According to ML-DFT-r2SCAN, monoclinic CaRu₂Ga₂C (P2) has a bulk modulus K of 140 GPa.
According to ML-DFT-r2SCAN, V6FeSn2 (P-62m) has a bulk modulus K of 110 GPa.
According to ML-DFT-r2SCAN, monoclinic NbPd₂Pt₃ (P2₁/m) has a bulk modulus K of 238 GPa.
At the ML-DFT-r2SCAN level, Ta7CdNi3CN9 (P1) shows a bulk modulus K of 281 GPa.
At the ML-DFT-r2SCAN level, Mg6Ti7MnBe8Si8N28 (P1) shows a bulk modulus K of 207 GPa.
According to ML-DFT-r2SCAN, orthorhombic Mg₂Zr₄Sc₉In₁₂ (Imma) has a bulk modulus K of 76 GPa.
According to ML-r2SCAN+U, trigonal NdCrIrO₆ (P3̄1c) has a bulk modulus K of 154 GPa.
According to ML-DFT-r2SCAN, hexagonal Li₁₁N₄H (P6₃mc) has a bulk modulus K of 55 GPa.
According to ML-DFT-r2SCAN, tetragonal Sr₄Zr₄Al₉Ga₂Au₈ (I4/mmm) has a bulk modulus K of 87 GPa.
According to ML-r2SCAN+U, monoclinic MnCrO₃(SeO₃) (P2₁) has a bulk modulus K of 39.0 GPa.
At the ML-DFT-r2SCAN level, trigonal Y₃Mg₂Cr₃Ga₆Cu₆Pt₁₂ (P3m1) shows a bulk modulus K of 146 GPa.
At the ML-DFT-r2SCAN level, YZn2Cu5Hg2Te10 (P1) shows a bulk modulus K of 50.4 GPa.
At the ML-r2SCAN+rVV10 level, orthorhombic Ac₂V₃Te₇MoSe₃ (Immm) shows a bulk modulus K of 60 GPa.
According to ML-DFT-r2SCAN, tetragonal MnSn₅Te₄ (I4/mmm) has a bulk modulus K of 44.7 GPa.
At the ML-DFT-r2SCAN level, tetragonal MnAu₂ (I4/mmm) shows a bulk modulus K of 134 GPa.
According to ML-DFT-r2SCAN, orthorhombic BaPdCl₄ (Cmc2₁) has a bulk modulus K of 19.2 GPa.